# A fitted model's guesses for real and hypothetical materials

At the ML-r2SCAN meta-GGA level, monoclinic Na2P4Rh(001) surface [C2/c] shows an ionization potential of 3.4 eV.